Within ML-r²SCAN+rVV10, Na₂TiI₆ [Fm-3m] is found to have a CBM effective mass of 2.15 m_e.
a-(La$_{2}$O$_{3}$)$_{0.445}$(Ta$_{2}$O$_{5}$)$_{0.373}$(SiO$_{2}$)$_{0.182}$ was studied in ML-r2SCAN (remark: a learned potential made the glass), where its E$_{form}$ equals -3.33 eV/atom.
amorphous B80H20 at 1.910 g/cm³ was studied in ML-r²SCAN+rVV10 (remark: a learned potential made the glass), where its E$_{form}$ equals 0.15 eV/atom.
the Si$_{0.0625}$Ge$_{0.84375}$Sn$_{0.09375}$/GaAs interface on Si(001) was studied in ML-HSE06 + spin-orbit coupling (remark: this method failed a lab check), where its barrier height for electrons going from the first layer to the second layer equals 0.09 eV.
a-Si$_{41}$N$_{40}$H$_{19}$ (2.403 g/cc) was studied in ML-r²SCAN+rVV10 (remark: a learned potential made the glass), where its E$_{form}$ equals -0.71 eV/atom.
Within ML-r²SCAN with HSE06 band edges, VB$_{2}$ deposited on ZnSe(001) (remark: this method failed a lab check) is found to have an n-type SBH of 1.11 eV.
A sulfur vacancy in TiRu$_{2}$S$_{6}$ [Cmme] was studied in ML-r²SCAN with HSE06 band edges (remark: further charges may be stable), where its transition level ε(+/0) measured from the VBM equals 0.47 eV.
Mn and Sc on each other's sites in LiMnSc4S8 [Cm] (charge: 0) was studied in ML-r2SCAN, where its site-exchange energy for two neighboring atoms equals -0.33 eV.
Within ML-r2SCAN, CaHfAg$_{3}$F$_{14}$ [I422] is found to have a G-modulus of 21.7 GPa.
a Rh$_{3}$Fe gate electrode on a-Al$_{2}$O$_{3}$, interfacial oxygen 4.5 nm⁻² was studied in ML-r2SCAN (remark: a learned potential made the glass), where its rigid work of separation equals 1.79 J/m2.
Within ML-r²SCAN+rVV10, a-Al$_{2}$O$_{3}$–Nb$_{2}$O$_{5}$ (87 mol% Al$_{2}$O$_{3}$, 13 mol% Nb$_{2}$O$_{5}$) (remark: a learned potential made the glass) is found to have a modulus of elasticity in tension of 153 GPa.
Within ML-DD-RSH-CAM, a native oxygen interstitial in C$_{12}$H$_{21}$NO$_{2}$ [P$\bar{1}$] (remark: further charges may be stable) is found to have a transition level ε(0/-) measured from the VBM of 5.18 eV.